Read every value below as a machine-learned estimate of what the stated method would give, not as a calculation or measurement. Some random noise has been added.

The segregation energy (best interface site versus semiconductor bulk, negative values favour pile-up) that ML-estimated DFT-r2SCAN assigns to one tin atom in place of a host Si atom at the interface between Hf5Sn3 (relaxed from COD 1523285) and SiGe(100) (remark: an idealized interface) is -0.3 eV.
Turning to H_Ge–Pt_i in α-Ge, the ML-estimated DFT-HSE06 pair binding energy (energy released on pairing) for neutral defects amounts to 3.0 eV.
If you need the trap binding energy (last interstitial only, all species neutral, positive if trapped) for interstitial chlorine bound to a cluster of two Al substituted next to a vacancy in diamond cubic elemental silicon (Fd-3m), ML-estimated DFT-HSE06 gives about 4.2 eV.
In this work, the interstitial-to-cluster binding energy for a single Te2V defect in germanium after capturing an interstitial palladium atom (remark: all defects neutral) at the ML-estimated DFT-HSE06 level is about 2.0 eV.
The interstitial trapping energy (energy before capture minus energy after, neutral charge states throughout) obtained with ML-estimated DFT-HSE06 for interstitial sulfur bound to a monovacancy with two In substituted in its first shell in diamond-cubic germanium (Fd-3m) is 3.9 eV.
The value we adopt for the ML-estimated DFT-HSE06 binding energy of the complex (positive = bound) for neutral pair from neutral constituents of a nickel–nitrogen defect pair (Niᵢ–Nᵢ) in cubic boron monoarsenide (#216) is 1.7 eV.
The interfacial dopant segregation energy for substitutional indium on the Si site at the interface of SiGe(110) with an overlayer of Co (remark: an idealized interface), according to ML-estimated DFT-r2SCAN, is -0.8 eV.
For In(101) on VC(001) (rock salt type) with 7.0 hydrogen atoms per square nanometre trapped beneath the film (remark: not checked against measurements), the ML-estimated DFT-r2SCAN relaxed work of separation (cost per unit area of detaching the film, with the impurity on the more favourable face) is about 0.1 J m-2.
ML-estimated DFT-HSE06 predicts the complex binding energy (> 0 is attractive) for neutral pair from neutral constituents for Sr on In's site next to Te on O's site in bixbyite In2O3 (Ia-3) to be about 1.15 eV.
Using ML-estimated DFT-r2SCAN, we find that the interface segregation energy (referenced to the dopant inside the semiconductor, negative if the best interface site attracts it) for substitutional bismuth located at the Si(100)/a-Si0.7Ge0.3O2 boundary (remark: an idealized interface; a learned potential made the glass) is -0.97 eV.
In the ML-estimated DFT-HSE06 description of interstitial Na next to interstitial Ru in rutile SnO2 (P42/mnm), the binding energy (positive if they attract) (between neutral defects) is about 0.70 eV.
The ML-estimated DFT-HSE06 data give the binding energy Eb (neutral defects, energy cost of separating the pair) for a complex of substitutional Sb on the B site and substitutional Au on the B site in boron nitride (BN) (F-43m) as about 4.13 eV.
The binding energy for neutral pair from neutral constituents (energy cost of separating the pair) that ML-estimated DFT-HSE06 assigns to the Pd_Zr-N_i associate in monoclinic ZrO2 is 2.1 eV.
For a complex of a chlorine-on-oxygen substitution and an interstitial sulfur atom in tetragonal tin monoxide, the ML-estimated DFT-HSE06 binding energy (positive if they attract) (between neutral defects) is about 0.5 eV.
Here the attachment energy (one extra neutral interstitial joining a neutral cluster, positive if bound) for Ge containing the Zr_i defect attached to a vacancy with one Be on neighbouring lattice sites is given by ML-estimated DFT-HSE06 as 3.56 eV.
Within the ML-estimated DFT-HSE06 approximation, the E_bind (positive means attraction) for neutral defects for the Mo-Zn pair (Mo_i–Zn_i) in baddeleyite (ZrO2) takes the value 0.1 eV.
Note on the Gd3Si5/Ge(110) interface with hydrogen at an interstitial site (remark: an idealized interface): segregation energy (dopant energy at the best interface site minus that inside the semiconductor) with ML-estimated DFT-r2SCAN is about -2.15 eV.
